Estimated by a model fitted to DFT

Ti(0001) on top of TiSi2(021) [Cmcm] was studied in surrogate r2SCAN+rVV10, where its work of separation equals 4.18 J/m².